Surrogate-model predictions

Compound, Theory, Remark, Work of separation [J/m²]
rutile IrO2(110)/Chevrel-phase Mo3Te4(10-11), estimated r²SCAN+rVV10, -, 1.1
tetragonal V8N(100)/tetragonal CoSn2(101), estimated r²SCAN+rVV10, -, 3.6
B27-TiB(101)/tetragonal Ta2Ni(101), estimated r²SCAN+rVV10, -, 5.2
Cmcm SnSe(010) on F-43m GaSb(100), estimated r²SCAN+rVV10, -, 0.5
kagome CoSn(0001)/rhombohedral PtTe(0001), estimated r²SCAN+rVV10, -, 1.5
Fm-3m Pb(111) on Im-3m Cs(100), estimated r²SCAN+rVV10, -, 0.7
Cmc21 Si2N2O(010) on R-3m TlBiTe2(10-14), estimated r²SCAN+rVV10, -, 1.2
cubic ZrMo2(110)/tetragonal PdHg(110), estimated r²SCAN+rVV10, -, 3.3
P63/mmc Hf(10-10) on Fm-3m SnF3(100), estimated r²SCAN+rVV10, this method failed a lab check: work of separation, 3.2
hexagonal PdTe(10-11)/tetragonal Mn2Au(001), estimated r²SCAN+rVV10, -, 2.4
rhombohedral Y2C(0001)/cubic MgPd(111), estimated r²SCAN+rVV10, -, 2.7
hexagonal Pd2Ge(10-10)/B2 HoRh(110), estimated r²SCAN+rVV10, -, 3.1